Machine-learning estimates, not calculations

Task: estimate the estimated r2SCAN+rVV10 result for Sb2AsS2(20-1) with a NbRh3(100) overlayer (remark: this method failed a lab check: work of separation).
Answer: work of separation 2.23 J m⁻²

Q: What does estimated r2SCAN+rVV10 give for NbRh3(100) with a tantalum hemicarbide (10-10) overlayer?
A: The work of separation is 5.75 J m⁻².

Q: What does estimated r2SCAN+rVV10 give for beryllium selenide (100) with a potassium sulfide (110) overlayer?
A: The work of separation is 1.17 J m⁻².

Q: What does estimated r2SCAN+rVV10 give for Pt6Si5(001) with a zirconium monogermanide (001) overlayer?
A: The work of separation is 2.79 J m⁻².

Task: estimate the estimated r2SCAN+rVV10 result for cobalt sulfarsenide (010) with a MgAs4(100) overlayer.
Answer: work of separation 0.44 J m⁻²

Q: What does estimated r2SCAN+rVV10 give for Al(001) on NiSi2(110) (fluorite structure) (remark: this method has passed no lab check, and failed one on pairs that react)?
A: The work of separation is 2.09 J m⁻².

Q: What does estimated r2SCAN+rVV10 give for dicalcium aluminate (010) with a zirconium monotelluride (10-11) overlayer (remark: this method failed a lab check: work of separation)?
A: The work of separation is 1.62 J m⁻².

Task: estimate the estimated r2SCAN+rVV10 result for P63/mmc Sm(0001) on P-3m1 PtSe2(0001).
Answer: work of separation 2.45 J m⁻²

Task: estimate the estimated r2SCAN+rVV10 result for strontium fluoride (111) with a ditantalum nitride (11-2-1) overlayer (remark: this method failed a lab check: work of separation).
Answer: work of separation 0.78 J m⁻²

Task: estimate the estimated r2SCAN+rVV10 result for a sodium(110)/rock salt-structured titanium carbide (001) stack (remark: this method has passed no lab check, and failed one on pairs that react).
Answer: work of separation 0.93 J m⁻²

Q: What does estimated r2SCAN+rVV10 give for Ag2BaS2(0001) with a NbRu(101) overlayer (remark: this method failed a lab check: work of separation)?
A: The work of separation is 1.76 J m⁻².

Q: What does estimated r2SCAN+rVV10 give for tellurium(10-10) with a BeO2H2(001) overlayer?
A: The work of separation is 0.27 J m⁻².

Q: What does estimated r2SCAN+rVV10 give for copper cadmium germanium selenide (001) with an iridium(111) overlayer (remark: this method failed a lab check: work of separation)?
A: The work of separation is 1.51 J m⁻².

Q: What does estimated r2SCAN+rVV10 give for LaMg3(100) with a copper(110) overlayer?
A: The work of separation is 2.34 J m⁻².

Task: estimate the estimated r2SCAN+rVV10 result for Ir4Si5(001) with an Ag3Sn(001) overlayer.
Answer: work of separation 2.13 J m⁻²

Task: estimate the estimated r2SCAN+rVV10 result for zinc cyanamide (110) with a zinc selenide (110) overlayer.
Answer: work of separation 0.46 J m⁻²

Task: estimate the estimated r2SCAN+rVV10 result for P4/mmm TiAl(001) on Pnma SrRuO3(010).
Answer: work of separation 7.25 J m⁻²

Q: What does estimated r2SCAN+rVV10 give for P-31m SrSb2O6(10-12) on Fm-3m KF(100)?
A: The work of separation is 0.57 J m⁻².

Task: estimate the estimated r2SCAN+rVV10 result for P3121 IrGe4(0001) on P21/c Co2Al9(101).
Answer: work of separation 3.15 J m⁻²

Task: estimate the estimated r2SCAN+rVV10 result for MgAu(111) with a CuAu3(100) overlayer.
Answer: work of separation 2.68 J m⁻²

Q: What does estimated r2SCAN+rVV10 give for gallium arsenide (110) with an YPt3(110) overlayer (remark: this method failed a lab check: work of separation)?
A: The work of separation is 2.77 J m⁻².

Q: What does estimated r2SCAN+rVV10 give for hexagonal lanthanum(0001) with a Ti5Se4(110) overlayer?
A: The work of separation is 1.77 J m⁻².

Q: What does estimated r2SCAN+rVV10 give for Pd3S(001) with a pentatitanium trisilicide (10-11) overlayer?
A: The work of separation is 4.36 J m⁻².

Q: What does estimated r2SCAN+rVV10 give for hexagonal silicon nitride (10-10) with a lanthanum oxysulfide (01-11) overlayer?
A: The work of separation is 1.57 J m⁻².